# Values estimated by a neural network

ML-r2SCAN meta-GGA run on Lu5GaTe4(100) surface [C2/m] finished: surface energy = 0.56 J/m2
ML-r2SCAN meta-GGA run on amorphous As4Se69S27 (remark: a learned potential made the glass) finished: static dielectric constant = 6.97
ML-r2SCAN+rVV10 run on amorphous Zn52Ta19Ga16Si13 oxide (remark: a learned potential made the glass) finished: formation energy = -2.25 eV/atom
ML-RPBE run on MnIrGe2(102) surface [P4/mmm] finished: adsorption energy of N by RPBE = 0.53 eV
ML-r2SCAN meta-GGA run on Sc5Ti2MnMo2Ru12 [Imm2] finished: plasma frequency = 3.50 eV
an ML model of the study of a defect (r2SCAN, against HSE06's band edges, with one trapped carrier's self-interaction removed) run on BiAlSiO5 [P21/c], magnesium atom occupying an aluminum lattice site (remark: further charges may be stable) finished: defect's formation energy in mid-gap, under the growth that favours it = 0.13 eV
ML-r2SCAN+rVV10 with HSE06 band edges run on C2/c LaNbO4(110) contacted by Pm-3m FeNi3(110) (remark: this method failed a lab check) finished: electron barrier = 1.60 eV
ML-r2SCAN+rVV10 run on bilayer of NbF4 (remark: this method failed a lab check) finished: work of separation = 0.428 J/m²